Learned estimates of DFT results for known or invented materials (not calculations)

Q: What does ML-DFT-r2SCAN give for HfAgIn (Cmcm)?
A: The reflectance (450 nm) is 54 %.

Task: estimate the ML-r2SCAN+rVV10 shifted to the HSE06 gap result for GaSeF (C2/m).
Answer: predicted onset above band gap 0.19 eV

Q: What does ML-DFT-HSE06 give for LaUO$_{4}$ (R$\bar{3}$m)?
A: The predicted least direct gap is 2.8 eV.

Q: What does ML-DFT-r2SCAN give for BiZrIO$_{6}$ (P$\bar{3}$1c)?
A: The electron mass (along c) is 0.8 m_e.

Q: What does ML-DFT-r2SCAN give for Mn$_{4}$V$_{2}$BiO$_{13}$ (Pm)?
A: The total infrared intensity is 21807 km/mol.

Q: What does ML-DFT-r2SCAN give for Ti$_{4}$Zn$_{5}$Ge (C2/m) (remark: probably metallic, and in good metals electrons carry most of the heat)?
A: The minimum lattice thermal conductivity is 1.1 W/(m K).

Task: estimate the ML-DFT-r2SCAN result for LaCuSnSeS$_{2}$ (Cmcm).
Answer: electron mass (along c) 1.9 m_e

Q: What does ML-r2SCAN+U give for Zr$_{7}$RuMo$_{8}$S$_{32}$ (I$\bar{4}$2m)?
A: The magnetic moment is 0.00 μB per atom.